Estimated by a model fitted to DFT

* P4/nmm PrOCl(001) on P63mc KSnAs(10-10): estimated r2SCAN+rVV10 work of separation 0.3 J/m²
* hexagonal WB2(0001) on a monoclinic ZrTe3(001) substrate: estimated r2SCAN+rVV10 work of separation 2 J/m²
* orthorhombic Rb2S3(010) on a cubic BaO(100) substrate: estimated r2SCAN+rVV10 work of separation 0.4 J/m²
* hexagonal Ti2AlN(0001) on a cubic Yb(111) substrate: estimated r2SCAN+rVV10 work of separation 2.6 J/m²
* cubic TiN(100) on a hexagonal Ti3Al(10-10) substrate: estimated r2SCAN+rVV10 work of separation 3.2 J/m²
* cubic Cu(111) on a monoclinic Nb2Se3(10-1) substrate: estimated r2SCAN+rVV10 work of separation 1.3 J/m²
* orthorhombic BaAg2(011) on a hexagonal Pd2Si(11-21) substrate: estimated r2SCAN+rVV10 work of separation 1.8 J/m²
* cubic InTe(110) on a monoclinic MoTe2(001) substrate: estimated r2SCAN+rVV10 work of separation 0.4 J/m²
* cubic HoRh(111) on a cubic InTe(111) substrate: estimated r2SCAN+rVV10 work of separation 2.3 J/m²
* P63/mmc Os(0001) on P-3m1 Ta2C(0001): estimated r2SCAN+rVV10 work of separation 6.3 J/m²
* Pnma NdScO3(100) on Pnma LaCrO3(100): estimated r2SCAN+rVV10 work of separation 3.2 J/m²
* tetragonal TaAs(103) on a cubic C(100) substrate: estimated r2SCAN+rVV10 (remark: this method failed a lab check: work of separation) work of separation 2.2 J/m²
* cubic Ca(110) on an orthorhombic CrB(010) substrate: estimated r2SCAN+rVV10 work of separation 2.3 J/m²
* cubic Ni(100) on a trigonal SrMg2Bi2(10-11) substrate: estimated r2SCAN+rVV10 (remark: this method failed a lab check: work of separation) work of separation 1.8 J/m²
* hexagonal MoC(10-10) on a tetragonal Rb2HgO2(001) substrate: estimated r2SCAN+rVV10 (remark: this method failed a lab check: work of separation) work of separation 0.4 J/m²
* cubic Ta(100) on a tetragonal NbAs(001) substrate: estimated r2SCAN+rVV10 work of separation 4.7 J/m²
* CuPd(110)–NaF(001) interface: estimated r2SCAN+rVV10 (remark: this method failed a lab check: a work of adhesion's change between two substrates) work of separation 0.5 J/m²
* V(110)–Mo-terminated Mo3Si(001) interface: estimated r2SCAN+rVV10 (remark: this method has passed no lab check, and failed one on pairs that react) work of separation 5.2 J/m²
* Pnma NiGe(001) on P63mc ZnO(10-10): estimated r2SCAN+rVV10 (remark: this method failed a lab check: work of separation) work of separation 1.5 J/m²
* orthorhombic Na2PtO2(011) on an orthorhombic CsS(101) substrate: estimated r2SCAN+rVV10 work of separation 0.6 J/m²
* trigonal Ag2F(10-10) on a tetragonal IrO2(101) substrate: estimated r2SCAN+rVV10 work of separation 1.4 J/m²
* hexagonal SrPd5(0001) on a cubic Ca(111) substrate: estimated r2SCAN+rVV10 work of separation 3.5 J/m²
* hexagonal AlB2(10-11) on a cubic PbSe(111) substrate: estimated r2SCAN+rVV10 (remark: this method failed a lab check: work of separation) work of separation 0.4 J/m²
* cubic SrF2(110) on a tetragonal Bi2MgO6(110) substrate: estimated r2SCAN+rVV10 work of separation 0.8 J/m²
* orthorhombic HfGe2(010) on an orthorhombic SrNbO3(101) substrate: estimated r2SCAN+rVV10 work of separation 2.1 J/m²
* orthorhombic Ir3Si4(100) on a tetragonal CaZnF4(001) substrate: estimated r2SCAN+rVV10 (remark: this method failed a lab check: work of separation) work of separation 1.1 J/m²
* orthorhombic CuTe(001) on a hexagonal Pt2Ge(11-21) substrate: estimated r2SCAN+rVV10 work of separation 0.8 J/m²
* Ti(0001)–Ta-terminated tungsten carbide-type TaN(10−11) interface: estimated r2SCAN+rVV10 (remark: this method has passed no lab check, and failed one on pairs that react) work of separation 4.6 J/m²
* trigonal SiO2(10-10) on an orthorhombic PbO(100) substrate: estimated r2SCAN+rVV10 work of separation 1.4 J/m²
* Fm-3m Al(110) on I4/mcm Mo5Si3(110): estimated r2SCAN+rVV10 work of separation 3.2 J/m²
* hexagonal MoC(10-11) on a tetragonal ThOTe(001) substrate: estimated r2SCAN+rVV10 (remark: this method failed a lab check: work of separation) work of separation 1 J/m²
* P4/mmm CoPt(001) on Fd-3m SrPd2(110): estimated r2SCAN+rVV10 work of separation 3.2 J/m²